# Learned estimates of DFT results for real and hypothetical materials

We ran ML-r2SCAN with HSE06 band edges on I_{Se} in CuAl3As2Se2 (P-4m2, no. 115) (at the allowed chemical potentials that minimize its formation energy) (remark: further charges may be stable) and found that its energy of defect formation with the Fermi level at the gap centre is 1.85 eV.